Machine-learning estimates, not calculations

Formula & Theory & Remark & Ideal work of separation [J/m²] \\
\hline
Co(0001)/LiAlO2(100) stack & ML-estimated r2SCAN+rVV10 & this method failed a lab check: a work of adhesion's change between two substrates & 0.7 \\
tetragonal Mo2B(101)/rhombohedral YI3(0001) interface & ML-estimated r2SCAN+rVV10 & this method failed a lab check: work of separation & 0.62 \\
cubic MgAg(100)/zircon-type ZrSiO4(110) interface & ML-estimated r2SCAN+rVV10 & this method failed a lab check: work of separation & 1.1 \\
Pm-3m Fe4N(100) on Fm-3m LaSe(100) & ML-estimated r2SCAN+rVV10 & - & 1.9 \\
trigonal CaZn2As2(0001)/cubic RbBr(100) interface & ML-estimated r2SCAN+rVV10 & - & 0.36 \\
P63/m Nb3Se4(10-10) on I41md NbP(001) & ML-estimated r2SCAN+rVV10 & - & 2.69 \\
orthorhombic YAlO3(110)/cubic Si(111) interface & ML-estimated r2SCAN+rVV10 & - & 1.55 \\
cubic LaNi2(111)/rhombohedral PdCoO2(01-12) interface & ML-estimated r2SCAN+rVV10 & - & 2.71 \\
P3121 IrGe4(10-11) on Fm-3m La(111) & ML-estimated r2SCAN+rVV10 & - & 2.77 \\
marcasite-type NiSb2(101)/fcc Cu(100) interface & ML-estimated r2SCAN+rVV10 & - & 1.97 \\
Fd-3m YNi2(111) on P212121 GeF2(101) & ML-estimated r2SCAN+rVV10 & this method failed a lab check: work of separation & 3.3 \\
cubic SrMg(100)/rhombohedral MoB2(10-11) interface & ML-estimated r2SCAN+rVV10 & - & 3.25 \\